Estimates from a network trained on simulations for known or invented materials (not calculations).

Sc0.58Hf0.42O1.71 glass
functional: ML-r²SCAN+rVV10
remark: a learned potential made the glass
Young's modulus: 144 GPa